ML estimates for possibly hypothetical materials.

With ML-r²SCAN with HSE06 band edges, we obtain for substitutional Br on the Se site in PtGeSe [Pca2₁] (remark: further charges may be stable) an ε(+1/0) − E_v of 0.81 eV.
Calculations on amorphous La₀.₈B₀.₂O₁.₅ with ML-r²SCAN+rVV10 (remark: a learned potential made the glass) yield a modulus of elasticity of 76 GPa.
Calculations on BaAcAgS₃ [Cmcm] with ML-r²SCAN yield a static k value of 14.9.
With ML-r²SCAN, we obtain for TaAl4Co3Ru16 [Cmmm] an electron-phonon resistivity at 300 K of 57 μΩ cm.
With ML-r²SCAN, we obtain for amorphous hafnium potassium oxynitride (K/(Hf+K) = 0.07, N/(N+O) = 0.06) (remark: a learned potential made the glass) a static k value of 18.7.
Calculations on a-HfO₂ covered by crystalline W₃AlN₄, interfacial oxygen 2 nm⁻² with ML-r²SCAN (remark: a learned potential made the glass) yield a work of adhesion W_ad for rigid separation of 2.62 J m-2.
With ML-r²SCAN+rVV10, we obtain for the Ta₂Se/ML MoSe₂ junction a work of adhesion W_adh for rigid separation of 0.35 J m-2.
With ML-HSE06 + SOC, we obtain for the In₀.₃₁₂₅Al₀.₆₈₇₅As₀.₁₈₇₅Sb₀.₈₁₂₅–Hg₀.₄₃₇₅Zn₀.₅₆₂₅S₀.₁₂₅Te₀.₈₇₅ heterointerface, strained to GaSb (001) (remark: this method failed a lab check) a valence band discontinuity ΔE_v (positive if higher in the first layer) of 0.16 eV.
Calculations on an InAs (100) [F4̄3m]/TiS₂ (0001) [P3̄m1] junction with ML-r²SCAN+rVV10 with HSE06 band edges yield a valence band discontinuity ΔE_v (positive if higher in the film) of 0.23 eV.
With ML-r²SCAN, we obtain for an amorphous SiO₂–HfO₂ dielectric stack incorporating a layer of Mg–Po–O with cation fractions of 50% Mg and 50% Po (remark: a learned potential made the glass; this method failed a lab check; the HfO2 is largely crystalline) a threshold-voltage change (ΔV_TH) of -0.691 V.
With ML-r²SCAN+rVV10, we obtain for a dilute Se solute in Bi [R-3m] a solution energy referenced to the solute's elemental chemical potential of -0.08 eV.
Calculations on Nb₃VInCu₃O₁₆ [Cmmm] with ML-r²SCAN+U (remark: without LO-TO splitting) yield a highest phonon wavenumber at q = 0 (without LO–TO splitting) of 850 cm^-1.
Calculations on a (101̄0)-oriented surface of RuPtSb₂ [P3̄m1] with ML-r²SCAN yield a r2SCAN-calculated fluorine adsorption energy ΔE_F of -0.05 eV.
With ML-r²SCAN, we obtain for CdSe (101̄0) contacted by IrGa a specific interface energy γ_i of 0.73 J m-2.
Calculations on Al alloyed with Li (T = 400 K) with ML-r²SCAN yield a ΔG_seg at grain boundaries of -0.24 eV.
With ML-r²SCAN, we obtain for F/Ag site exchange in Fr₂Ba₂AgIF₁₂ [P4/n] (charge: 0) a swap energy ΔE_swap for two nearby atoms of 2.00 eV.